1. monolayer MoTe<sub>2</sub> on a TaSe<sub>2</sub> electrode: ML-r2SCAN+rVV10 unrelaxed work of separation 0.34 J/m²
2. monolayer MoSi<sub>2</sub>N<sub>4</sub> on a HfTe<sub>2</sub> electrode: ML-r2SCAN+rVV10 unrelaxed work of separation 0.27 J/m²
3. monolayer WSe<sub>2</sub> on a Fe(110) electrode: ML-r2SCAN+rVV10 unrelaxed work of separation 1.19 J/m²
4. monolayer Bi<sub>2</sub>Se<sub>3</sub> on a Rh(111) electrode: ML-r2SCAN+rVV10 unrelaxed work of separation 1.67 J/m²
5. monolayer GeS on a PdBi<sub>2</sub> electrode: ML-r2SCAN+rVV10 unrelaxed work of separation 0.40 J/m²
6. monolayer SnS<sub>2</sub> on a TaSe<sub>2</sub> electrode: ML-r2SCAN+rVV10 unrelaxed work of separation 0.24 J/m²
7. monolayer TiS<sub>3</sub> on a V(110) electrode: ML-r2SCAN+rVV10 unrelaxed work of separation 6.46 J/m²
8. monolayer WSi<sub>2</sub>N<sub>4</sub> on a NiTe<sub>2</sub> electrode: ML-r2SCAN+rVV10 unrelaxed work of separation 0.28 J/m²
9. monolayer BiOCl on a NbC(100) electrode: ML-r2SCAN+rVV10 unrelaxed work of separation 0.46 J/m²
10. monolayer SnSe on a Pt(111) electrode: ML-r2SCAN+rVV10 unrelaxed work of separation 1.91 J/m²
11. monolayer HfSe<sub>2</sub> on a NiAl(110) electrode: ML-r2SCAN+rVV10 unrelaxed work of separation 0.50 J/m²
12. monolayer InSe on Mo(100): ML-r2SCAN+rVV10 unrelaxed work of separation 4.78 J/m²
13. monolayer PtS<sub>2</sub> on a Pt<sub>3</sub>Sn(111) electrode: ML-r2SCAN+rVV10 unrelaxed work of separation 1.21 J/m²
14. monolayer phosphorene on a Ru(0001) electrode: ML-r2SCAN+rVV10 unrelaxed work of separation 3.80 J/m²
15. monolayer HfS<sub>2</sub> on a Ni(111) electrode: ML-r2SCAN+rVV10 unrelaxed work of separation 1.34 J/m²
16. monolayer MoSi<sub>2</sub>N<sub>4</sub> on a CoSi<sub>2</sub>(111) electrode: ML-r2SCAN+rVV10 unrelaxed work of separation 0.34 J/m²
17. monolayer HfS<sub>2</sub> on a Ti(10-10) electrode: ML-r2SCAN+rVV10 unrelaxed work of separation 3.45 J/m²
18. monolayer MoSSe (S side down) on a V(100) electrode: ML-r2SCAN+rVV10 unrelaxed work of separation 4.69 J/m²
19. monolayer ZrS<sub>2</sub> on a PtTe electrode: ML-r2SCAN+rVV10 unrelaxed work of separation 0.29 J/m²
20. monolayer SnSe<sub>2</sub> on an In(101) electrode: ML-r2SCAN+rVV10 unrelaxed work of separation 0.88 J/m²
21. monolayer PdS<sub>2</sub> on an IrTe<sub>2</sub> electrode: ML-r2SCAN+rVV10 unrelaxed work of separation 0.31 J/m²
22. monolayer α-In<sub>2</sub>Se<sub>3</sub> (octahedral In down) on a Sb(0001) electrode: ML-r2SCAN+rVV10 unrelaxed work of separation 0.29 J/m²
23. monolayer PtSe<sub>2</sub> on an AuAl<sub>2</sub>(111) electrode: ML-r2SCAN+rVV10 unrelaxed work of separation 0.91 J/m²
24. monolayer BiOCl on a HfN(100) electrode: ML-r2SCAN+rVV10 unrelaxed work of separation 1.18 J/m²